Surrogate-model predictions for known or invented materials (not first-principles results):

ML-DFT (r2SCAN) run on Ba2SrMgSc2N3 in P1, (010) surface finished: work function φ = 2.4 eV
ML-DFT (r2SCAN) run on Ru3As2 in P2/m, (102) surface finished: work function φ = 4.8 eV
ML-DFT (r2SCAN) run on HfNi₂Co in #123, (111) face finished: work function φ = 4.6 eV
ML-DFT (r2SCAN) run on LuSb6Sn4 in P-6m2, (10-12) surface finished: work function φ = 4.4 eV
ML-DFT (r2SCAN) run on MgNb₃O₆ in #167, (11-23) face finished: work function φ = 3.8 eV
ML-DFT (r2SCAN) run on Fe₅Si₂ in #63, (191) face finished: work function φ = 4.6 eV
ML-DFT (r2SCAN) run on CaIr₃Ga₂ in #65, (201) face finished: work function φ = 4.3 eV
ML-r²SCAN+rVV10 run on TiVTe₄ in #12, (001) face finished: work function φ = 5.2 eV